ML estimates

## amorphous SiO2–HfO2 dielectric stack incorporating a layer of Eu–Mg–O with cation fractions of 50% Eu and 50% Mg
ML-r2SCAN results
remark: a learned potential made the glass; this method failed a lab check; the HfO2 is largely crystalline
Vth shift: -0.396 V

## amorphous SiO2/HfO2 with an oxide layer of 75% Ti and 25% Sr
ML-r2SCAN results
remark: a learned potential made the glass; this method failed a lab check; the HfO2 is largely crystalline
Vth shift: -0.395 V

## amorphous SiO2–HfO2 dielectric stack incorporating a layer of P–Ba–O with cation fractions of 75% P and 25% Ba
ML-r2SCAN results
remark: a learned potential made the glass; this method failed a lab check; the HfO2 is largely crystalline
Vth shift: -0.749 V

## amorphous SiO2–HfO2 dielectric stack incorporating a layer of Pm–Ta–O with cation fractions of 75% Pm and 25% Ta
ML-r2SCAN results
remark: a learned potential made the glass; this method failed a lab check; the HfO2 is largely crystalline
Vth shift: -0.401 V

## a-SiO2/(Rb,Ta)Ox/a-HfO2 (interlayer with Rb:Ta = 50:50 and 10.9×10¹⁴ cations cm⁻²)
ML-r2SCAN results
remark: a learned potential made the glass; this method failed a lab check; the HfO2 is largely crystalline
Vth shift: -1.183 V

## amorphous SiO2/HfO2 interface with 3.6×10¹⁴ samarium atoms per cm² added as an oxide layer
ML-r2SCAN results
remark: a learned potential made the glass; this method failed a lab check; the HfO2 is largely crystalline
Vth shift: -0.492 V

## amorphous SiO2–HfO2 dielectric stack incorporating a layer of Li–Sn–O with cation fractions of 75% Li and 25% Sn
ML-r2SCAN results
remark: a learned potential made the glass; this method failed a lab check; the HfO2 is largely crystalline
Vth shift: -0.705 V

## amorphous SiO2/HfO2 with an oxide layer of 75% U and 25% B
ML-r2SCAN results
remark: a learned potential made the glass; this method failed a lab check; the HfO2 is largely crystalline
Vth shift: -0.277 V